- FeO₆PdPtSc in Cccm, no. 66: ML-r2SCAN+U and HSE06 ε(0) 16
- AuMnPTi in Pmm2, no. 25: ML-r2SCAN meta-GGA mean linear CTE at 300 K 13 ppm/K
- Pb12O17 in P1, (101) surface: ML-r2SCAN+U ionization potential 5.5 eV
- As₅Ca₁₀S₁₀Sc₃Y₂ in P1̄, no. 2: ML-r2SCAN meta-GGA ΔE_f -2.1 eV/atom
- MgScZn in Cmcm, no. 63: ML-r2SCAN meta-GGA ω_p 4.1 eV
- a-(Ti₀.₄Zr₀.₃₄Hf₀.₂₁Si₀.₀₅)O₂: ML-r2SCAN with HSE06's shift (remark: a learned potential made the glass; this method failed a lab check) predicted optical band gap (Tauc) 4.3 eV
- B₄SrTi₆(011̄1) surface in P3̄m1, no. 164: ML-r2SCAN meta-GGA electron work function 3.2 eV
- rhombohedral CuCrO₂(11̄02)/orthorhombic SiSe₂(010) heterojunction: ML-r2SCAN+rVV10 with HSE06 band edges VBO (film − the substrate) 0.9 eV
- Ta2NbRu in P4/mmm, (100) surface: an ML model of the study of adsorption in HSE06+D4 (starting from r2SCAN's structures) energy change on sulfur adsorption using the HSE06 hybrid functional with Grimme's D4 dispersion -3.7 eV
- CoFeMgV in F4̄3m, no. 216: ML-r2SCAN meta-GGA ω_p 2.7 eV
- Li(110)/Pt₂Si(101): ML-r2SCAN+rVV10 (remark: this method failed a lab check) work of separation 2.6 J m-2
- I4/m Nb4N5(100) on I4/mmm NbGa3(001): ML-r2SCAN+rVV10 (remark: this method failed a lab check) work of separation 2.3 J m-2
- cubic Th(100) contact on orthorhombic Sb₂S₃(100): ML-r2SCAN+rVV10 with HSE06 band edges (remark: this method failed a lab check) barrier height Φ_Bn 0.6 eV
- amorphous Sb48Ge13S39: ML-r2SCAN with HSE06's shift (remark: a learned potential made the glass; this method failed a lab check) predicted optical band gap (Tauc) 0.6 eV
- Zn2Nb2Se5 in P1: ML-HSE06 hybrid DFT predicted energy band gap 0.4 eV
- F₆PtRa in R3̄m, no. 166: ML-r2SCAN meta-GGA r2SCAN-calculated ε_inf 2.7
- AgLiSb2Te4 in I-42m: ML-r2SCAN+rVV10 predicted energy band gap 0.4 eV
- HoLi₂Te₄Y(112̄0) surface in P3̄m1, no. 164: ML-r2SCAN+rVV10 (remark: 4f levels left out) ionization potential 5.1 eV
- As₇Pd₁₂Yb₂ in P6̄, no. 174: ML-r2SCAN meta-GGA ω_p 2.2 eV
- As₃CaCu₂Ta in C2, no. 5, Ca vacancy (V_Ca): ML-DD-RSH-CAM (remark: further charges may be stable) charge-state transition level (0/-) referenced to the VBM 0.0 eV
- Ge₉Os₃Si₂Y₁₀ in Pm, no. 6: ML-r2SCAN meta-GGA ω_p 2.2 eV
- 1L SnS₂ supported on W(111): ML-r2SCAN+rVV10 with HSE06 band edges (remark: this method failed a lab check) barrier height Φ_Bn 0.8 eV
- Ru(0001)/GaN(112̄0): ML-r2SCAN+rVV10 (remark: this method failed a lab check) work of separation 2.5 J m-2
- CrO₈S₂Tl in P3̄, no. 147: ML-r2SCAN+U ΔE_f -1.7 eV/atom
- CuGaTi(101̄1) surface in P6₃/mmc, no. 194: ML-r2SCAN meta-GGA surface energy 1.8 J m-2
- GaSb₀.₃₇₅P₀.₆₂₅/Ge₀.₀₆₂₅Si₀.₉₃₇₅ heterostructure, pseudomorphic on GaAs(001): ML-HSE06 + SOC (remark: this method failed a lab check) VBO (first layer − the second layer) 0.3 eV
- Fe₃Ni/amorphous SiO₂ interface: ML-r2SCAN meta-GGA (remark: a learned potential made the glass) unrelaxed interfacial separation energy per unit area 1.3 J m-2
- cubic TaC(100) contact on cubic NaCl(100): ML-r2SCAN+rVV10 with HSE06 band edges (remark: this method failed a lab check) barrier height Φ_Bn 2.1 eV
- FeGa₆Ni in C2/m, no. 12: ML-r2SCAN+rVV10 ω_p 2.7 eV
- La on top of GaP(110): ML-r2SCAN meta-GGA specific interfacial energy -3.2 J m-2
- Ge₀.₅₉₃₇₅Si₀.₄₀₆₂₅/Ge₀.₂₈₁₂₅Si₀.₇₁₈₇₅ heterostructure, pseudomorphic on Si₀.₂₅Ge₀.₇₅(001): ML-HSE06 + SOC (remark: this method failed a lab check) VBO (first layer − the second layer) 0.2 eV
- AlCrZr in Amm2, no. 38: ML-r2SCAN meta-GGA ω_p 1.6 eV